Estimated by a model fitted to DFT

{"formula": "monoclinic HfO2", "case": "single O vacancy as a nearest neighbour of the P-on-O substitution", "xc": "ML-HSE06", "binding energy (attraction positive) for P_O(-1) + v_O(+1) → P_O–v_O(0) [eV]": 1}